# Neural-network predictions for real and hypothetical materials (not calculations)

## film of Mg₂Tm₂O₅ on 4H-SiC
ML-r2SCAN with hybrid band edges results
remark: a learned potential made the glass; this method failed a lab check; 4f levels left out
conduction band offset E_c(Mg₂Tm₂O₅) − E_c(4H-SiC): 0.02 eV

## tetragonal TcCaP₂O₇ (space group P4/mcc, no. 124)
ML-r2SCAN+U results
remark: without LO-TO splitting
top zone-centre optical mode: 1198 cm-1

## tetragonal barium tungsten oxide (space group I4₁/a, no. 88), N_O
ML-HSE06 results
remark: further charges may be stable
acceptor level (1-/0) above E_v: 2.67 eV

## Ti₂CCl₂/ML InSe junction
ML-r2SCAN+rVV10 results
unrelaxed work of adhesion: 0.22 J/m²

## CuZn(110)/Ca-ended CaTiO₃(010) interface
ML-r2SCAN+rVV10 results
remark: this method failed a lab check
ideal work of separation (W_sep): 0.89 J/m²

## Ru(101̄1)/ML PdSe₂ junction
ML-r2SCAN+rVV10 with HSE06 band edges results
remark: this method failed a lab check
n-SBH: 1.14 eV

## rhombohedral Mg₂Al₄Zn₆Re (space group R3̄m, no. 166)
ML-r2SCAN results
ħω_p: 4.19 eV

## rhombohedral CsK₂TlAt₄ (space group R3̄m, no. 166), (0001) surface plane
ML-r2SCAN+rVV10 results
E_surf: 0.20 J/m²

## tetragonal Ba₄Mg₃In₄Cu (space group I4/mmm, no. 139), (112) surface plane
ML-r2SCAN results
E_surf: 0.54 J/m²

## Rb2Pd3US6 (space group Fmmm), (010) surface, from the bulk band edges
ML-HSE06 results
IP: 4.12 eV

## tetragonal Hf₂GaCu₂ (space group I4/mmm, no. 139), (105) surface plane
ML-LDA results
work function φ: 4.49 eV

## monoclinic gallium metaphosphate (space group P2₁/c, no. 14)
ML-r2SCAN results
remark: without LO-TO splitting
top zone-centre optical mode: 1353 cm-1